Values estimated by a neural network (not first-principles results):

Calculations on Fm-3m Pd(100) on I-42d ZnCN2(100) with ML-r²SCAN+rVV10 yield a dipole-induced potential shift at the interface of 0.14 eV.

With ML-r²SCAN+rVV10, we obtain for Sr4Ir in P4/n, #85 an interband contribution to ε2 at 1.25 eV of 17.2.

Calculations on Ca4P2I in R-3m, #166 with ML-r²SCAN+rVV10 yield a predicted band gap with SOC of 0.02 eV.

Calculations on GdYMo2O8 in Pmmm with ML-r²SCAN+U yield a Debye temperature from the mean phonon frequency of 677 K.